Estimates, from a fitted model

ML-estimated electron effective mass (Cd1.43Ca0.02In1.1Sn0.45O4): 0.216 m₀
ML-estimated electron effective mass (cuprous fluoride (CuF)): 0.83 m₀
ML-estimated electron effective mass (HgBi$_2$Se$_4$): 0.176 m₀
ML-estimated electron effective mass (Mg$_9$AlAs$_7$): 0.270 m₀